Machine-learning estimates, not calculations

According to ML-r²SCAN+rVV10, SrZrO3(010) (Pnma) grown on Zn3P2(001) (P4_2/nmc) has a work of separation of 1.1 J/m².
According to ML-r²SCAN+rVV10, YCuS2(100) (Pnma) grown on BaO2(110) (I4/mmm) has a work of separation of 0.7 J/m².
At the ML-r²SCAN+rVV10 level, NdHg(111) (Pm-3m) grown on NiSb(0001) (P6_3/mmc) shows a work of separation of 2.8 J/m².
According to ML-r²SCAN+rVV10, a film of Hf(0001) on N-terminated Ta2N(0001) (ε-Fe2N type) (remark: this method has passed no lab check, and failed one on pairs that react) has a work of separation of 5.4 J/m².
According to ML-r²SCAN+rVV10, P63/mmc Mg(0001) on I4/mmm OsAl2(101) (remark: this method failed a lab check: work of separation) has a work of separation of 2.4 J/m².
According to ML-r²SCAN+rVV10, YRh2(111) (Fd-3m) grown on Tm(0001) (P6_3/mmc) has a work of separation of 3.4 J/m².
According to ML-r²SCAN+rVV10, ZnCl2(010) (Pna2_1) grown on Cu2CdSiTe4(001) (I-42m) has a work of separation of 0.6 J/m².
At the ML-r²SCAN+rVV10 level, B13C2(01-12) (R-3m) grown on InGaP2(100) (P-4m2) [zincblende (110)] (remark: this method failed a lab check: work of separation) shows a work of separation of 2.2 J/m².
According to ML-r²SCAN+rVV10, NbPd3(101) (I4/mmm) grown on SiO2(10-10) (P3_221) (remark: this method failed a lab check: work of separation) has a work of separation of 3.2 J/m².
At the ML-r²SCAN+rVV10 level, Ti2C(111) (Fd-3m) grown on MgGeAs2(100) (I-42d) (remark: this method failed a lab check: work of separation) shows a work of separation of 3.8 J/m².
According to ML-r²SCAN+rVV10, Mg(10-11) (P6_3/mmc) grown on TaO2(100) (P4_2/mnm) has a work of separation of 1.2 J/m².
At the ML-r²SCAN+rVV10 level, Ta2AlC(0001) (P6_3/mmc) grown on ZrB2(0001) (P6/mmm) shows a work of separation of 8 J/m².